# A fitted model's guesses for real and hypothetical materials

ML-r2SCAN predicts that Sr2PtO4 (101) (space group No. 61) has a VBM depth below vacuum of 2.96 eV.